- amorphous Ga-B-Ba-Zr-O (cation ratio Ga:B:Ba:Zr = 42:29:26:3): ML-r2SCAN+rVV10 (remark: a learned potential made the glass) Young's modulus 55 GPa
- amorphous Ge66Ga34 oxide: ML-r2SCAN+rVV10 (remark: a learned potential made the glass) Young's modulus 60 GPa
- amorphous In41Zn28Hf28As3 oxide: ML-r2SCAN+rVV10 (remark: a learned potential made the glass) Young's modulus 111 GPa
- amorphous Si0.506C0.338N0.156:H (23 at.% H, density 2.510 g/cm³): ML-r2SCAN+rVV10 (remark: a learned potential made the glass) Young's modulus 198 GPa